Surrogate-model predictions

## hexagonal Be(0001)/cubic TaIr3(111) interface
ML-r²SCAN+rVV10 results
work of separation per unit area: 4.65 J/m^2